Neural-network predictions for materials that may not exist

[ML-r2SCAN] Be4ThN4 in I41/amd, (001) face: IP = 3.33 eV